Surrogate-model predictions

When tetragonal Nb4N5(001) covered by titanium disilicide (001) [Cmcm] is calculated with ML-predicted r²SCAN+rVV10, the work of separation is 1.9 J/m².

We ran ML-predicted r²SCAN+rVV10 on tetragonal tin(101) covered by cubic MgAg(110) and found that its work of separation is 1.4 J/m².

We ran ML-predicted r²SCAN+rVV10 on cubic Cu3Au(111) covered by cubic ScPt(111) and found that its work of separation is 2.9 J/m².

When Fm-3m Al(110) on Pnma Sr3GeO(100) is calculated with ML-predicted r²SCAN+rVV10 (remark: this method failed a lab check: work of separation), the work of separation is 1.4 J/m².

We ran ML-predicted r²SCAN+rVV10 on cubic silicon(100) covered by hexagonal Ta2AlC(0001) (remark: this method failed a lab check: work of separation) and found that its work of separation is 4 J/m².

We ran ML-predicted r²SCAN+rVV10 on tetragonal cesium azide (110) covered by hexagonal scandium diboride (10-11) (remark: this method failed a lab check: work of separation) and found that its work of separation is 0.3 J/m².

We ran ML-predicted r²SCAN+rVV10 on orthorhombic Zr3AlN(001) covered by cubic Co2FeSi(111) and found that its work of separation is 4.3 J/m².

When Fm-3m HfB12(111) on P63/mmc MoTe2(0001) is calculated with ML-predicted r²SCAN+rVV10 (remark: this method failed a lab check: work of separation), the work of separation is 0.5 J/m².

We ran ML-predicted r²SCAN+rVV10 on silica(100) [I-42d] covered by cubic zinc thioaluminate (110) and found that its work of separation is 2 J/m².

When cubic FeCo(110) covered by cubic nickel disilicide (110) is calculated with ML-predicted r²SCAN+rVV10, the work of separation is 4 J/m².

We ran ML-predicted r²SCAN+rVV10 on cubic Cu3Au(100) covered by cubic titanium nitride (100) and found that its work of separation is 1.9 J/m².

When cubic beryllium sulfide (110) covered by cubic ruthenium monosilicide (110) is calculated with ML-predicted r²SCAN+rVV10, the work of separation is 1.6 J/m².